Calculated results with some random noise added

- 4H-SiC in #186, pair made of a silicon antisite on the carbon site and scandium at the silicon position (SiC–ScSi): approximate HSE E(0/-1) - E_VBM 1.97 eV